At the ML-r2SCAN+D3 level, melt-quenched amorphous S₀.₇₅Sb₀.₁₄Si₀.₁₁ (remark: a learned potential made the glass) shows a formation energy per atom of -0.23 eV per atom. According to ML-r2SCAN meta-GGA, Cu2 F8 Gd1 Tl1 (I422) has a predicted bandgap of 1.58 eV. At the ML-r2SCAN meta-GGA level, melt-quenched amorphous As₀.₄₄Te₀.₃₇Se₀.₁₄Al₀.₀₅ (remark: a learned potential made the glass) shows a low-frequency dielectric constant of 19.7. According to ML-r2SCAN meta-GGA, Au3 Ni7 (R3̄m) has a plasma energy ħω_p of 5.62 eV. According to ML-r2SCAN meta-GGA, Ag2CdSnTe3S (P1) (at 300 K) has a monoisotopic lattice thermal conductivity of 0.71 W m⁻¹ K⁻¹. According to ML-r2SCAN meta-GGA, cubic double perovskite Pb₂MgWO₆ (remark: without LO-TO splitting) has a top zone-centre optical mode of 849 cm⁻¹. According to ML-r2SCAN meta-GGA, the (0001) surface of Ge1 Hf1 Pt1 (P6₃/mmc) has a work function φ of 3.13 eV. According to ML-r2SCAN meta-GGA, KBiSi2O4 (P4/mmm) has a predicted bandgap of 0.00 eV.